Surrogate-model predictions for known or invented materials:

ML-r2SCAN+rVV10 run on Pd (110) contact to 1L MoSe2 finished: unrelaxed work of separation = 1.47 J/m²
ML-r2SCAN+rVV10 run on Au (111) contact to 1L PdSe2 finished: unrelaxed work of separation = 0.83 J/m²
ML-r2SCAN+rVV10 run on monolayer GeSe on Sb(0001) finished: unrelaxed work of separation = 0.36 J/m²
ML-r2SCAN+rVV10 run on RhTe2 contact to 1L SnS finished: unrelaxed work of separation = 0.40 J/m²
ML-r2SCAN+rVV10 run on Nb (110) contact to 1L SnO finished: unrelaxed work of separation = 1.57 J/m²
ML-r2SCAN+rVV10 run on monolayer SnO on ZrSiTe finished: unrelaxed work of separation = 0.39 J/m²
ML-r2SCAN+rVV10 run on Sb (01-12) contact to 1L ZrSe3 finished: unrelaxed work of separation = 0.47 J/m²
ML-r2SCAN+rVV10 run on graphite contact to 1L SnSe finished: unrelaxed work of separation = 0.35 J/m²
ML-r2SCAN+rVV10 run on Ti2CCl2 contact to 1L TiS3 finished: unrelaxed work of separation = 0.28 J/m²
ML-r2SCAN+rVV10 run on Cu (110) contact to 1L SnS2 finished: unrelaxed work of separation = 4.36 J/m²
ML-r2SCAN+rVV10 run on Ag (100) contact to 1L α-In2Se3 (tetrahedral In down) finished: unrelaxed work of separation = 0.56 J/m²
ML-r2SCAN+rVV10 run on TiS2 contact to 1L α-In2Se3 (octahedral In down) finished: unrelaxed work of separation = 0.25 J/m²
ML-r2SCAN+rVV10 run on NiAl (110) contact to 1L PbI2 finished: unrelaxed work of separation = 0.23 J/m²
ML-r2SCAN+rVV10 run on monolayer α-In2Se3 (octahedral In down) on Rh(110) finished: unrelaxed work of separation = 2.68 J/m²
ML-r2SCAN+rVV10 run on Mg (10-10) contact to 1L SnS2 finished: unrelaxed work of separation = 7.20 J/m²
ML-r2SCAN+rVV10 run on Zn (10-10) contact to 1L MoTe2 finished: unrelaxed work of separation = 0.43 J/m²